Estimated by a model fitted to DFT

formula, method, remark, result
SrAg5 (0001)/PbClF (001) interface, ML-predicted r²SCAN+rVV10, this method failed a lab check: work of separation, separation work 0.5 J/m2
R-3m CuRhO2(01-12) on I-4m2 KGa3(112), ML-predicted r²SCAN+rVV10, -, separation work 1.6 J/m2
YPt2 (110)/YSi (010) interface, ML-predicted r²SCAN+rVV10, -, separation work 3.2 J/m2
P4/mbm V3B2(110) on I4/mcm CuAl2(101), ML-predicted r²SCAN+rVV10, -, separation work 4 J/m2
SrSn (010)/NbPd3 (112) interface, ML-predicted r²SCAN+rVV10, -, separation work 1.8 J/m2
AuSn (10-11)/Ti2GaN (10-10) interface, ML-predicted r²SCAN+rVV10, -, separation work 1.6 J/m2
NdZn (111)/Cs (100) interface, ML-predicted r²SCAN+rVV10, -, separation work 0.7 J/m2
Tc (10-10)/Nd2O2Te (103) interface, ML-predicted r²SCAN+rVV10, this method failed a lab check: work of separation, separation work 1.8 J/m2
NiGe (001)/Co2Si (100) interface, ML-predicted r²SCAN+rVV10, -, separation work 3.5 J/m2
BaNb4O6 (001)/MgS (100) interface, ML-predicted r²SCAN+rVV10, this method failed a lab check: work of separation, separation work 0.7 J/m2
TiH2 (101)/Ta2C (10-10) interface, ML-predicted r²SCAN+rVV10, -, separation work 4.7 J/m2
Ru(0001) on CaO(001) (rock salt structure), ML-predicted r²SCAN+rVV10, this method failed a lab check: a work of adhesion's change between two substrates, ideal work of separation (W_sep) 1 J/m2
Co-ended CoSi (111)–Ca (111) interface, ML-predicted r²SCAN+rVV10, "this method has passed no lab check, and failed one on pairs that react", ideal work of separation (W_sep) 2.3 J/m2
BaTe (100)/AgIn5Se8 (001) interface, ML-predicted r²SCAN+rVV10, -, separation work 0.4 J/m2
Cr3C2 (100)/SrTiO3 (100) interface, ML-predicted r²SCAN+rVV10, this method failed a lab check: work of separation, separation work 2.7 J/m2
Nb3Al2C (100)/NiAl (110) interface, ML-predicted r²SCAN+rVV10, -, separation work 3.2 J/m2
baddeleyite-type ZrO2 (001)–NiAl (110) interface, ML-predicted r²SCAN+rVV10, this method failed a lab check: a work of adhesion's change between two substrates, ideal work of separation (W_sep) 1.3 J/m2
PtSb (10-10)/CuSbS2 (001) interface, ML-predicted r²SCAN+rVV10, this method failed a lab check: work of separation, separation work 0.4 J/m2
MgB2 (10-10)/GaGeTe (0001) interface, ML-predicted r²SCAN+rVV10, this method failed a lab check: work of separation, separation work 0.7 J/m2
Fm-3m ScSb(100) on P21/c As2Se3(010), ML-predicted r²SCAN+rVV10, this method failed a lab check: work of separation, separation work 0.5 J/m2
Im-3m Nb(110) on Fd-3m ZrW2(110), ML-predicted r²SCAN+rVV10, -, separation work 4.6 J/m2
Pm-3m TmAu(111) on P-3m1 La2O3(0001), ML-predicted r²SCAN+rVV10, this method failed a lab check: work of separation, separation work 1.4 J/m2
Fm-3m Pt(111) on P-3m1 TiSe2(0001), ML-predicted r²SCAN+rVV10, -, separation work 1.2 J/m2
Fm-3m Rh(111) on P42/mnm MgF2(101), ML-predicted r²SCAN+rVV10, this method failed a lab check: work of separation, separation work 0.7 J/m2